Surrogate-model predictions

| Formula | Theory | Remark | Work of separation [J/m²] |
|---|---|---|---|
| VIr3(110) grown on TmTl(110) | ML-estimated r²SCAN+rVV10 | - | 4.3 |
| YPt2(100) grown on Nb3Au(110) | ML-estimated r²SCAN+rVV10 | - | 3.85 |
| Mo(110) grown on LiPd(10-11) | ML-estimated r²SCAN+rVV10 | - | 3.16 |
| R3m NiS(02-21) on Fm-3m BaS(100) | ML-estimated r²SCAN+rVV10 | this method failed a lab check: work of separation | 0.7 |
| Fm-3m Al(111) on P42/ncm AuBr(001) | ML-estimated r²SCAN+rVV10 | this method failed a lab check: work of separation | 0.34 |
| Cmcm FeAl6(100) on Fd-3m LaMg2(110) | ML-estimated r²SCAN+rVV10 | - | 2.43 |
| I4/mcm Zr2Si(101) on C2/m CuAl(11-2) | ML-estimated r²SCAN+rVV10 | - | 3.52 |
| P63/mcm Ti5Si3(0001) on Fm-3m Rh2P(111) | ML-estimated r²SCAN+rVV10 | - | 3.8 |